Calculated results with some random noise added

approximate HSE06 hybrid DFT run on 4H-SiC (P63mc), vanadium (V, which isn't a vacancy) on Si's site next to interstitial F finished: binding energy (positive if they attract) (Fermi level at mid-gap) = 0.42 eV
approximate HSE06 hybrid DFT run on ZrSiO4 (I41/amd), Al on Si's site next to La on Zr's site (remark: the host may rearrange around Al_Si–La_Zr(+1)) finished: binding energy (positive if they attract) (Al_Si(+1) + La_Zr(0) → Al_Si–La_Zr(+1)) = 0.45 eV
approximate HSE06 hybrid DFT run on h-boron nitride, Mg at the B position complexed with a missing B atom (Mg_B–v_B) (remark: Mg_B–v_B(-2) may not be converged; Mg_B–v_B can rearrange into a lower defect; v_B can rearrange into a lower defect) finished: binding energy (positive if they attract) (Mg_B(-1) + v_B(-1) → Mg_B–v_B(-2)) = 1.87 eV
approximate HSE06 hybrid DFT run on beta-trisilicon tetranitride (P6_3/m, no. 176), B at the Si position complexed with Ti at the Si position (B_Si–Ti_Si) finished: binding energy (positive if they attract) (B_Si(-1) + Ti_Si(0) → B_Si–Ti_Si(-1)) = 0.34 eV
approximate HSE06 hybrid DFT run on α-tin(II) oxide, F at the O position complexed with a H interstitial defect (F_O–H_i) finished: binding energy (positive if they attract) (F_O(+1) + H_i(+1) + 2 e⁻ → F_O–H_i(0)) = 0.16 eV
approximate HSE06 hybrid DFT run on diamond cubic Si (Fd-3m), Au on Si's site next to interstitial Mn finished: binding energy (positive if they attract) (between neutral defects) = 1.97 eV
approximate HSE06 hybrid DFT run on gallium mononitride, C at the N position complexed with Sc at the Ga position (C_N–Sc_Ga) finished: binding energy (positive if they attract) (C_N(-1) + Sc_Ga(0) → C_N–Sc_Ga(-1)) = -0.75 eV
approximate HSE06 hybrid DFT run on wurtzite AlN (P63mc), Ca on Al's site next to Sc on Al's site finished: binding energy (positive if they attract) (Ca_Al(+1) + Sc_Al(0) → Ca_Al–Sc_Al(+1)) = -0.06 eV